Surrogate-model predictions

## cubic diamond (C), substitutional Si on the C site as a nearest neighbour of the In-on-C substitution
ML-estimated HSE06 results
neutral binding energy: -1.01 eV

## silicon, Co_i interstitial paired with a K interstitial
ML-estimated HSE06 results
energy gain upon Co_i(0) + K_i(+1) + e⁻ → Co_i–K_i(0): 0.2 eV

## ZrO2 (P42/nmc), interstitial Ru diffusion, tetragonal, charge 0
estimated r2SCAN results
migration energy: 1.67 eV

## low quartz (SiO2), sodium on the silicon site paired with interstitial oxygen
ML-estimated HSE06 results
remark: shallow levels aren't counted
location of ε(0/-1) above the valence band edge: 2.2 eV

## zinc-blende GaP, extra N atom between lattice sites with substitutional As on the Ga site as its nearest neighbour
estimated HSE06 results
equilibrium binding energy at mid-gap: 1.31 eV

## bulk 2H-WS2, 1NN complex of Mo occupying one W site with the B_W substitutional defect
ML-predicted HSE06 results
remark: shallow levels aren't counted
ε(-2/-3) above the valence band maximum: 1.26 eV

## 4H-SiC (P63mc), nearest-neighbor pair of substitutional Te on the C sublattice and Co on the Si site
surrogate HSE06 results
binding energy in the neutral charge state: 4.38 eV

## bixbyite In2O3 (Ia-3), Zr on In's site next to interstitial vanadium (V, which isn't a vacancy)
ML-predicted HSE results
remark: shallow levels aren't counted
E(+1/+2) - E_VBM: 2.59 eV